Estimated by a model fitted to DFT

estimated r2SCAN+rVV10 predicts that C2/m AlNbO4(001) on I-42m Ag2ZnSnS4(110) has a work of separation of 0.46 J/m². estimated r2SCAN+rVV10 gives a K (110)/Gd₂BiO₂ (101) junction a work of separation of 0.93 J/m². estimated r2SCAN+rVV10 gives P63/mmc ScTe(10-10) on Pnma TiB(210) a work of separation of 1.38 J/m². estimated r2SCAN+rVV10 gives a Li (110) coating on Zr-terminated SrZrO₃ (101) (remark: this method failed a lab check: a work of adhesion's change between two substrates) a work of separation of 1.13 J/m². estimated r2SCAN+rVV10 predicts that a La₂O₂Te (102)/GeSb₂Te₄ (0001) junction has a work of separation of 0.39 J/m². estimated r2SCAN+rVV10 gives an YAg (111)/Mg₂Si (110) junction (remark: this method failed a lab check: work of separation) a work of separation of 1.92 J/m². estimated r2SCAN+rVV10 predicts that a TiGe₂ (111)/Ta₂AlC (0001) junction has a work of separation of 3.91 J/m². estimated r2SCAN+rVV10 predicts that I41md NbAs(001) on P4/nmm LiOH(001) (remark: this method failed a lab check: work of separation) has a work of separation of 0.92 J/m². estimated r2SCAN+rVV10 gives an ErMg (100)/Ta₂B (001) junction a work of separation of 3.46 J/m². estimated r2SCAN+rVV10 predicts that a BaI₂ (001)/CaI₂ (0001) junction has a work of separation of 0.15 J/m². estimated r2SCAN+rVV10 gives a NbAs (001)/cubic CdS (110) junction (remark: this method failed a lab check: work of separation) a work of separation of 2.32 J/m². estimated r2SCAN+rVV10 gives Pnma SrH2(100) on Fm-3m KF(100) a work of separation of 0.45 J/m². estimated r2SCAN+rVV10 gives I4/m Zr5Te4(100) on Fm-3m Al(110) a work of separation of 0.7 J/m². estimated r2SCAN+rVV10 predicts that C2/m Nb6C5(021) on Fd-3m LaRu2(111) has a work of separation of 3.41 J/m². estimated r2SCAN+rVV10 predicts that a LaPb₃ (100)/KLaTe₂ (101̄4) junction (remark: this method failed a lab check: work of separation) has a work of separation of 0.97 J/m². estimated r2SCAN+rVV10 predicts that a SrPd₅ (0001)/hexagonal Co (0001) junction has a work of separation of 3.3 J/m².